ML estimates for real and hypothetical materials.

ScNb3C4 in R-3m, (01-18) surface / ML-r2SCAN / adsorption energy of N by r2SCAN -0.3 eV